crystal; symmetry; theory; remark; estimated slope of E_g versus the natural logarithm of volume [eV]
ordered Zn₀.₅Cd₀.₅Se; Cm; ML-DFT-r2SCAN; -; -3.02
As₂₄H₂₈Bi₂; P-1; ML-r2SCAN+rVV10; -; 1.73
ZnAg₂SeBr₂; Cmc2₁; ML-r2SCAN+rVV10; -; -0.70
RuV₂Si₆; C2; ML-DFT-r2SCAN; -; 0.18
MgZn3S4; P-43m; ML-DFT-r2SCAN; -; -4.71
TbZnAsO; R-3m; ML-DFT-r2SCAN; 4f levels left out; -1.90
C₃₀H₂₈N₂O₁₄Cd₃; P-1; ML-r2SCAN+rVV10; -; 1.06
In₄O₉B₂; P2₁/c; ML-DFT-r2SCAN; -; -6.18
C₁₂H₁₀I₃N₂Sb; P-1; ML-r2SCAN+rVV10; -; 1.90
ZnBiPO; R-3m; ML-DFT-r2SCAN; -; -1.17
In₄Zn₄ScLa₃Se₁₂; Cmcm; ML-r2SCAN+rVV10; -; 4.18
AuSr₂P₃; P2₁/c; ML-r2SCAN+rVV10; -; 0.50